These calculated values have been blurred a little, so none is exact

Within approximate DFT-HSE06, an Al atom occupying a Hf lattice site next to a Ta atom occupying a Hf lattice site (Al_Hf–Ta_Hf) in monoclinic HfO2 (remark: the host may rearrange around Al_Hf–Ta_Hf(+2); the host may rearrange around Al_Hf(+1)) is found to have a binding energy Eb (Al_Hf• + Ta_Hf• → (Al_Hf–Ta_Hf)••, isolated defects minus complex) of 0.13 eV.